InGaAs (In content 43.75%)/InAlP (In content 62.5%) heterostructure, (001) orientation, at the in-plane lattice constant of GaAs by ML-HSE06 with spin–orbit coupling (remark: this method failed a lab check) → conduction band offset Ec(In0.625Al0.375P) − Ec(In0.4375Ga0.5625As) 0.64 eV